Neural-network predictions (not calculations)

ML-r2SCAN+rVV10 with HSE06 band edges gives Pm-3m VRh3(110) on Pnnm FeP2(010) (remark: this method failed a lab check) an electron barrier of 0.4 eV.
ML-r2SCAN+rVV10 with HSE06 band edges predicts that the rhenium (10-11)/potassium antimonide (0001) interface (remark: this method failed a lab check) has an electron barrier of -0.4 eV.